Estimated by a model fitted to DFT

Calculations on interstitial H next to interstitial vanadium (V, which isn't a vacancy) in monoclinic HfO2 in P21/c with ML-predicted HSE06 yield a binding energy (positive if they attract) (H_i(+1) + vanadium_i(+1) → H_i–vanadium_i(+2)) of 0.06 eV.
With ML-HSE06, we obtain for F_{O}–Oᵢ in low quartz (silicon(IV) oxide) a binding energy (positive if they attract) (F_O(+1) + O_i(-1) → F_O–O_i(0)) of 3.35 eV.
With estimated HSE06, we obtain for Ge_{Al}–P_{Al} in alpha-aluminum(III) oxide (remark: shallow levels aren't counted) a transition level above valence band (-1/-3) of 6.32 eV.
With ML-estimated HSE06, we obtain for Si interstitial migration in wurtzite gallium mononitride (q=0) a migration barrier of 1.23 eV.
Calculations on a pair made of a substitutional Te impurity at the C site and an interstitial vanadium atom in 4H-carborundum with ML-predicted HSE06 (remark: shallow levels aren't counted) yield a transition level above valence band (+2/+1) of 1.67 eV.
Calculations on B_{Zr}–C_{Zr} in monoclinic zirconium(IV) oxide with ML-HSE06 yield a binding energy (positive if they attract) (Fermi level at the conduction band's bottom) of 0.16 eV.